Neural-network predictions for possibly hypothetical materials (not first-principles results):

Compound & Space group & Functional & Magnitude of the spin polarisation of the Fermi-level density of states [%] \\
\hline
Sr3Co4 & C2/m, No. 12 & ML-r2SCAN meta-GGA & 0.3 \\